Properties predicted by machine learning for materials that may not exist.

Compound  Functional  Remark  Static dielectric constant
amorphous S66Al24Y10 oxynitride with 15% N  ML-DFT-r2SCAN  a learned potential made the glass  6.61
amorphous indium silicon calcium tungsten oxide (Si/(In+Si+Ca+W) = 0.22, Ca/(In+Si+Ca+W) = 0.12, W/(In+Si+Ca+W) = 0.1)  ML-DFT-r2SCAN  a learned potential made the glass  12.8
amorphous Al51Si28Mo21 oxide  ML-DFT-r2SCAN  a learned potential made the glass  7.27
amorphous Ni65K25Zr10 oxide  ML-DFT-r2SCAN  a learned potential made the glass  11.3
a-Al-Sc-La-O (cation ratio Al:Sc:La = 49:29:22)  ML-DFT-r2SCAN  a learned potential made the glass  15.5
amorphous indium hafnium zinc oxide (Hf/(In+Hf+Zn) = 0.37, Zn/(In+Hf+Zn) = 0.2)  ML-DFT-r2SCAN  a learned potential made the glass  17.3
amorphous titanium boron oxide (Ti0.77B0.23O1.885)  ML-DFT-r2SCAN  a learned potential made the glass  22.4
a-LaSiSrON (20.1 at.% La, 16.6 at.% Si, 1.9 at.% Sr, 53.4 at.% O and 8 at.% N)  ML-DFT-r2SCAN  a learned potential made the glass  16.6
amorphous Ir60Ta32Ge8 oxide  ML-DFT-r2SCAN  a learned potential made the glass  15.4
amorphous gallium germanium tungsten oxide (Ge/(Ga+Ge+W) = 0.27, W/(Ga+Ge+W) = 0.18)  ML-DFT-r2SCAN  a learned potential made the glass  9.0
amorphous Al50Zr29Zn21 oxide  ML-DFT-r2SCAN  a learned potential made the glass  13.8
amorphous silicon bismuth oxide (Si0.84Bi0.16O1.92)  ML-DFT-r2SCAN  a learned potential made the glass  5.47
a-AlBON (41.5 at.% Al, 1.7 at.% B, 40.9 at.% O and 15.9 at.% N)  ML-DFT-r2SCAN  a learned potential made the glass  8.8
amorphous silicon lanthanum boron oxide (La/(Si+La+B) = 0.26, B/(Si+La+B) = 0.1)  ML-DFT-r2SCAN  a learned potential made the glass  8.5
amorphous tantalum hafnium niobium oxide (Hf/(Ta+Hf+Nb) = 0.24, Nb/(Ta+Hf+Nb) = 0.09)  ML-DFT-r2SCAN  a learned potential made the glass  18.6
amorphous As45Ga34Al21 oxide  ML-DFT-r2SCAN  a learned potential made the glass  8.6